Estimates for ideal, clean interfaces

We ran estimated r2SCAN+rVV10 on scheelite-structured calcium molybdate (001) covered by strontium(001) (remark: this method failed a lab check: a work of adhesion's change between two substrates) and found that its work of separation W_sep is 1.05 J/m^2.

When zircon-structured yttrium phosphate (100) covered by nickel(111) is calculated with estimated r2SCAN+rVV10 (remark: this method failed a lab check: a work of adhesion's change between two substrates), the work of separation W_sep is 0.9 J/m^2.

We ran estimated r2SCAN+rVV10 on P63mc Ru7B3(0001) on Im-3m Li(111) and found that its work of separation W_sep is 3.3 J/m^2.

When the body-centered cubic sodium(110)/cubic ZrRh3(110) interface is calculated with estimated r2SCAN+rVV10, the work of separation W_sep is 1.62 J/m^2.

When P4/mmm NbIr(101) on Fm-3m Co2FeAl(110) is calculated with estimated r2SCAN+rVV10, the work of separation W_sep is 4.66 J/m^2.

We ran estimated r2SCAN+rVV10 on P21/c LaTaO4(001) on Fd-3m La2Zr2O7(110) and found that its work of separation W_sep is 1.37 J/m^2.

When P6422 TaSi2(10-10) on Pm-3m AuZn(100) is calculated with estimated r2SCAN+rVV10, the work of separation W_sep is 2.72 J/m^2.

When Si-ended A15-structured trivanadium silicide (111) covered by rhodium(111) is calculated with estimated r2SCAN+rVV10 (remark: this method has passed no lab check, and failed one on pairs that react), the work of separation W_sep is 5.05 J/m^2.

When the β-Mn-type Mo3Al2C(100)/cubic titanium carbide (100) interface is calculated with estimated r2SCAN+rVV10, the work of separation W_sep is 3.83 J/m^2.

We ran estimated r2SCAN+rVV10 on Fd-3m LuIr2(100) on P63/mmc TiSe(10-10) and found that its work of separation W_sep is 2.81 J/m^2.

We ran estimated r2SCAN+rVV10 on P-3m1 Sc2C(0001) on Immm CsO(010) (remark: this method failed a lab check: work of separation) and found that its work of separation W_sep is 3.94 J/m^2.

We ran estimated r2SCAN+rVV10 on orthorhombic perovskite-structured sodium tantalate (001) covered by beryllium(0001) (remark: this method failed a lab check: a work of adhesion's change between two substrates) and found that its work of separation W_sep is 0.88 J/m^2.